Neural-network predictions.

## Zr2Te2MoPd2O15 [P42nm]
ML-r²SCAN+U results
maximum spin moment within an atomic sphere: 1.4 μ_B

## Tb2Ir2O7 [Fd-3m]
ML-r²SCAN results
remark: 4f moments left out
maximum spin moment within an atomic sphere: 0.5 μ_B

## CuC2Se2O6F6 [P-1]
ML-r²SCAN+rVV10 results
maximum spin moment within an atomic sphere: 0.7 μ_B

## Cu₃Cr₂Mn [Cmmm]
ML-r²SCAN results
maximum spin moment within an atomic sphere: 3.8 μ_B

## cobalt metagermanate [Pbca]
ML-r²SCAN+U results
maximum spin moment within an atomic sphere: 2.6 μ_B

## PtPd₄V₃ [I4/mmm]
ML-r²SCAN results
maximum spin moment within an atomic sphere: 1.8 μ_B

## Ni₃MnLa₂Ge₄ [P6₃mc]
ML-r²SCAN results
maximum spin moment within an atomic sphere: 3.7 μ_B

## ZrCo3Ru3P4 [P-6m2]
ML-r²SCAN results
maximum spin moment within an atomic sphere: 0.6 μ_B

## Ru₂Pt₂La [P4/nmm]
ML-r²SCAN results
maximum spin moment within an atomic sphere: 0.6 μ_B

## Mn3Fe2Ge4 [C2/m]
ML-r²SCAN results
maximum spin moment within an atomic sphere: 3.2 μ_B

## VTbGe [P4/nmm]
ML-r²SCAN results
remark: 4f moments left out
maximum spin moment within an atomic sphere: 1.0 μ_B

## TaCoCaO₅ [C2/c]
ML-r²SCAN+U results
maximum spin moment within an atomic sphere: 2.9 μ_B

## TaAl6V5Cr8C7 [P-4m2]
ML-r²SCAN results
maximum spin moment within an atomic sphere: 1.4 μ_B

## CsGdMo2O8 [P2/c]
ML-r²SCAN results
maximum spin moment within an atomic sphere: 6.8 μ_B

## Mn6In2CN [Fm-3m]
ML-r²SCAN results
maximum spin moment within an atomic sphere: 3.2 μ_B

## RuSr₂SbO₆ [P2₁/c]
ML-r²SCAN results
maximum spin moment within an atomic sphere: 0.6 μ_B

## GaNi₄Ge [Pmc2₁]
ML-r²SCAN results
maximum spin moment within an atomic sphere: 0.3 μ_B

## Lu3Mg7Cu3Rh2W [Cmmm]
ML-r²SCAN results
maximum spin moment within an atomic sphere: 0.8 μ_B

## PuAcN₂Cl [P2₁/m]
ML-r²SCAN+rVV10 results
maximum spin moment within an atomic sphere: 3.5 μ_B

## Mg24Ni7MnO32 [Pm-3m]
ML-r²SCAN+U results
maximum spin moment within an atomic sphere: 4.0 μ_B

## VGaCaO₄ [P4₁]
ML-r²SCAN+U results
maximum spin moment within an atomic sphere: 1.5 μ_B

## PtSnCu₂S₈ [C2/c]
ML-r²SCAN+rVV10 results
maximum spin moment within an atomic sphere: 0.5 μ_B

## RhVN₂ [P6₃/mmc]
ML-r²SCAN results
maximum spin moment within an atomic sphere: 0.4 μ_B

## Co₂Zn₇Se₂ [Imm2]
ML-r²SCAN results
maximum spin moment within an atomic sphere: 1.4 μ_B

## RuMgPO₆ [P3̄1c]
ML-r²SCAN results
maximum spin moment within an atomic sphere: 1.3 μ_B

## Ir₂Cu₂PdTi₂ [R3̄m]
ML-r²SCAN results
maximum spin moment within an atomic sphere: 0.3 μ_B

## Fe₂BaGe₂ [I4/mmm]
ML-r²SCAN results
maximum spin moment within an atomic sphere: 2.7 μ_B

## HfMnAu₂S₄ [I4̄2m]
ML-r²SCAN results
maximum spin moment within an atomic sphere: 4.1 μ_B

## Mg₅Cr₂O₁₈P₄ [C2]
ML-r²SCAN+U results
maximum spin moment within an atomic sphere: 2.5 μ_B

## Ca3CoSb2O9 [C2/c]
ML-r²SCAN+U results
maximum spin moment within an atomic sphere: 2.6 μ_B

## Zn₂NiY₈ [C2/m]
ML-r²SCAN results
maximum spin moment within an atomic sphere: 0.3 μ_B